# Output of a DFT surrogate (not first-principles results)

crystal; space group; system; theory; remark; result
Tl3Te2; P-3m1, #164; -; ML-r2SCAN; -; average linear thermal expansion coefficient at 300 K 23 ×10⁻⁶ K⁻¹
CuPd(110) on Li2O(110) (antifluorite structure); -; -; ML-r2SCAN+rVV10; this method failed a lab check; W_sep 1.2 J/m2
Ni13As2P; Pm-3n, #223; point defect v_Ni (q = 0), Ni-rich; ML-r2SCAN; -; defect formation enthalpy ΔH_f 0.4 eV
Li2Y3RhWO10; P2_12_12, #18; -; ML-HSE06; -; ion-clamped dielectric constant 4.3
LiHfPdIn; P3m1, #156; point defect Pd_Li; ML-DD-RSH-CAM; further charges may be stable; charge-state transition level (0/−) referenced to the VBM 0.2 eV
C13H10CuF3N4O3S; P-1, #2; -; ML-r2SCAN+rVV10; -; predicted electronic band gap 1.7 eV
PtGeTe; Pma2; -; ML-r2SCAN; -; static dielectric constant ε_0 31
Rb2CdGeO4; Pca2_1, #29; -; ML-HSE06; -; predicted electronic band gap 4.0 eV